Estimated by a model fitted to DFT

ML-predicted DFT-HSE06 run on alpha-aluminum(III) oxide, copper–oxygen defect pair (Cu(i)–O(i)) (remark: shallow levels aren't counted) finished: transition level above valence band (+3/+2) = 0.79 eV
estimated DFT-HSE06 run on HfO2 (space group Pca21), Ta on Hf's site next to interstitial Cr finished: binding energy (positive if they attract) (Fermi level at mid-gap) = 0.1 eV
surrogate DFT-HSE06 run on monoclinic HfZrO4 (hafnium zirconate) (space group Pc), antimony–copper defect pair (Sb(Hf)–Cu(i)), long-range-ordered alloy (remark: shallow levels aren't counted) finished: transition level above valence band (+2/0) = 3.67 eV
surrogate DFT-HSE06 run on 2H-tungsten(IV) selenide, cadmium–tantalum defect pair (Cd(W)–Ta(W)) (remark: shallow levels aren't counted) finished: transition level above valence band (0/-1) = 0.23 eV
ML-estimated DFT-HSE06 run on CuAu-I ordered InGaAs2 (space group P-4m2), vacancy–oxygen defect pair (Va(Ga)–O(i)), long-range-ordered alloy finished: binding energy (positive if they attract) (v_Ga(-1) + O_i(0) + h⁺ → v_Ga–O_i(0)) = 0.9 eV
surrogate DFT-HSE06 run on rutile tin(IV) oxide (space group P4_2/mnm), sulfur–manganese defect pair (S(O)–Mn(i)) (remark: shallow levels aren't counted) finished: transition level below conduction band (+6/+5) = 2.66 eV
surrogate DFT-r2SCAN run on wurtzite aluminium nitride (space group P6_3mc), carbon hopping between interstitial positions, q=0 finished: migration barrier = 1.72 eV
ML-DFT-HSE06 run on diamond cubic elemental silicon (space group Fd-3m), hydrogen at an interstitial site next to vanadium at an interstitial site finished: binding energy (positive if they attract) (H_i(-1) + vanadium_i(+1) → H_i–vanadium_i(0)) = 1.86 eV
surrogate DFT-HSE06 run on sphalerite zinc telluride, niobium–yttrium defect pair (Nb(Zn)–Y(Zn)) (remark: shallow levels aren't counted) finished: transition level above valence band (+1/0) = 1.51 eV
surrogate DFT-HSE06 run on zincblende zinc monosulfide, phosphorus replacing sulfur next to vanadium at an interstitial site finished: binding energy (positive if they attract) (between neutral defects) = 3.12 eV
surrogate DFT-HSE06 run on c-diindium trioxide, calcium–lithium defect pair (Ca(In)–Li(i)) (remark: shallow levels aren't counted) finished: transition level above valence band (+1/0) = 0.32 eV
ML-estimated DFT-HSE06 run on cubic gallium monophosphide, beryllium–carbon defect pair (Be(Ga)–C(P)) finished: binding energy (positive if they attract) (Fermi level at the valence band's top) = -0.38 eV
ML-DFT-HSE06 run on m-zirconium(IV) oxide, lanthanum–tungsten defect pair (La(Zr)–W(Zr)) (remark: shallow levels aren't counted) finished: transition level above valence band (+1/0) = 3.17 eV
estimated DFT-HSE06 run on tungstenite (tungsten(IV) sulfide) (space group P6_3/mmc), germanium–nitrogen defect pair (Ge(W)–N(S)) finished: binding energy (positive if they attract) (between neutral defects) = 0.01 eV
ML-predicted DFT-HSE06 run on β-gallium sesquioxide (space group C2/m), titanium–titanium defect pair (Ti(Ga)–Ti(Ga)) finished: binding energy (positive if they attract) (Ti_Ga(+1) + Ti_Ga(+1) → Ti_Ga–Ti_Ga(+2)) = -0.31 eV
surrogate DFT-HSE06 run on alpha-quartz germanium(IV) oxide, tungsten–vacancy defect pair (W(Ge)–Va(Ge)) (remark: shallow levels aren't counted) finished: transition level above valence band (-1/-2) = 4.04 eV
ML-estimated DFT-HSE06 run on hexagonal lanthanum sesquioxide, sodium–silicon defect pair (Na(La)–Si(La)) finished: binding energy (positive if they attract) (Na_La(-2) + Si_La(+1) → Na_La–Si_La(-1)) = 0.47 eV
ML-estimated DFT-HSE06 run on zincblende gallium(III) antimonide, carbon–iron defect pair (C(i)–Fe(i)) finished: binding energy (positive if they attract) (C_i(-2) + Fe_i(0) → C_i–Fe_i(-2)) = 0.65 eV
ML-DFT-HSE06 run on monoclinic InGaZnO4 (indium gallium zinc oxide) (space group P2/m), iron–vacancy defect pair (Fe(Ga)–Va(In)), long-range-ordered alloy finished: binding energy (positive if they attract) (Fermi level at the conduction band's bottom) = -0.24 eV
ML-predicted DFT-HSE06 run on tetragonal SrTiO3 (space group I4/mcm), Y on Ti's site next to Zr on Ti's site finished: binding energy (positive if they attract) (Y_Ti(-1) + Zr_Ti(0) → Y_Ti–Zr_Ti(-1)) = -0.2 eV
ML-estimated DFT-HSE06 run on α-quartz silicon(IV) oxide, potassium–sodium defect pair (K(i)–Na(i)) (remark: shallow levels aren't counted) finished: transition level above valence band (+2/0) = 5.13 eV
ML-DFT-HSE06 run on beta-Si3N4 (space group P63/m), In on Si's site next to La on Si's site (remark: shallow levels aren't counted) finished: transition level above valence band (0/-1) = 1.06 eV
ML-predicted DFT-r2SCAN run on cuprite red copper oxide (space group Pn-3m), argon hopping between interstitial positions, q=0 finished: migration barrier = 0.3 eV
surrogate DFT-HSE06 run on zincblende SiGe (space group F-43m), bismuth–manganese defect pair (Bi(Ge)–Mn(Si)), long-range-ordered alloy (remark: shallow levels aren't counted) finished: transition level above valence band (+1/0) = 0.24 eV
estimated DFT-HSE06 run on zircon-type ZrSiO4, carbon–lithium defect pair (C(O)–Li(i)) finished: binding energy (positive if they attract) (C_O(0) + Li_i(+1) → C_O–Li_i(+1)) = 0.49 eV
surrogate DFT-HSE06 run on Si2N2O (space group Cmc21), P on Si's site next to S on N's site (remark: shallow levels aren't counted) finished: transition level above valence band (0/-2) = 5.26 eV
ML-predicted DFT-HSE06 run on zinc-blende GaAs (space group F-43m), Ba on Ga's site next to a vacancy of As finished: binding energy (positive if they attract) (Fermi level at mid-gap) = 1.84 eV
ML-DFT-HSE06 run on HfSiO4 (space group I41/amd), Be on Si's site next to N on O's site (remark: shallow levels aren't counted) finished: transition level above valence band (-2/-3) = 4.34 eV
ML-estimated DFT-HSE06 run on zincblende boron monoarsenide (space group F-43m), diffusion of boron-site cadmium via boron vacancies, q=-4 finished: migration barrier = 4.01 eV
ML-DFT-HSE06 run on BN (space group F-43m), Nb on B's site next to Ta on B's site finished: binding energy (positive if they attract) (between neutral defects) = 1.83 eV
surrogate DFT-HSE06 run on cubic MgO (magnesium monoxide) (space group Fm-3m), cadmium–iron defect pair (Cd(Mg)–Fe(i)) (remark: shallow levels aren't counted) finished: transition level below conduction band (0/-1) = 0.33 eV
ML-DFT-r2SCAN run on diamond-cubic germanium (space group Fd-3m), bromine hopping between interstitial positions, q=-1 finished: migration barrier = 1.17 eV